Predictions of a model fitted to DFT for known or invented materials (not simulated directly):

At the ML-r²SCAN+rVV10 level, a neutral Te vacancy in Rb6Ca5Np3Sn4Te18 (P-1) (Te-rich) shows a ΔEf of 1.67 eV.
At the ML-r²SCAN level, Rh and C on each other's sites in Th2Rh6C (P4/mmm) (charge: 0) shows an energy required to interchange two atoms on nearby lattice sites of 2.24 eV.
According to ML-r²SCAN on a learned potential's paths, Pd migration by the vacancy mechanism in Pd6CuSn2 (P42/mnm) (path: the easiest) has an activation energy for migration of 0.78 eV.
According to ML-HSE06, HgHf2S4 (P-3m1) has an estimated bandgap energy of 0.52 eV.
According to ML-r²SCAN, Ba5Ti3Te2 (Cmcm) has an estimated bandgap energy of 0.00 eV.
At the ML-r²SCAN+rVV10 with HSE06 band edges level, P-3m1 Sb2Te(0001) on P63/mmc LiO(10-10), fit 3 (remark: this method failed a lab check) shows an n-SBH of 3.19 eV.
According to ML-HSE06, glassy germanium-arsenic-selenium (38 at.% Ge, 20 at.% As and 42 at.% Se) (remark: a learned potential made the glass) has an estimated bandgap without tail states of 1.76 eV.
At the ML-r²SCAN level, glassy (Al0.73B0.27)2O3 (remark: a learned potential made the glass) shows a low-frequency dielectric constant of 7.16.
According to ML-r²SCAN+rVV10, AlHTe (C2) has an electron effective mass m* of 0.42 m₀.
According to ML-r²SCAN, Be in Pd at 550 K has a GB segregation free energy of -0.54 eV.
At the ML-r²SCAN+rVV10 with HSE06 band edges level, Pm-3m MgAu(110)/P2/c ZnWO4(010) (remark: this method failed a lab check) shows an n-SBH of 0.28 eV.
According to ML-r²SCAN, Ca2CuAs3Ga4 (P-4m2) has an elastic shear modulus of 25.6 GPa.